CdMg14ZnO16 [P4/mmm] | ML-r²SCAN | electron effective mass 0.36 m_e
BaCu2CrS4 [I222] | ML-r²SCAN | electron effective mass 2.60 m_e
CaAlCrS6 [P42nm] | ML-r²SCAN | electron effective mass 2.40 m_e
MnIn2Cl4 [C2] | ML-r²SCAN+U+rVV10 | electron effective mass 0.89 m_e
AgPuF6 [R-3] | ML-r²SCAN | electron effective mass 15.6 m_e
K2BaTa2O7 [I4/mmm] | ML-r²SCAN | electron effective mass 0.50 m_e
ordered In0.875Ga0.125As [F-43m] | ML-r²SCAN+rVV10 | electron effective mass 0.050 m_e
Ga5Tc2O12 [R3m] | ML-r²SCAN | electron effective mass 12.5 m_e
rubidium dibromoiodate (RbIBr2) [R-3m] | ML-r²SCAN+rVV10 | electron effective mass 0.86 m_e
ordered Hg0.5Zn0.5Br2 [R-3m] | ML-r²SCAN+rVV10 | electron effective mass 0.36 m_e
CoMn3(PO4)4 [Pm] | ML-r²SCAN | electron effective mass 1.91 m_e
Ra2CdN2 [I4/mmm] | ML-r²SCAN | electron effective mass 0.53 m_e
Y8Cu4Sn3IrO24 [P1] | ML-r²SCAN | electron effective mass 12.4 m_e
Cd2MnTaO6 [I4/mmm] | ML-r²SCAN+U | electron effective mass 0.80 m_e
TlCuCaS3 [Cmcm] | ML-r²SCAN | electron effective mass 0.39 m_e
Bi2TeSe2 [R3m] | ML-r²SCAN, over all directions | electron effective mass 0.202 m_e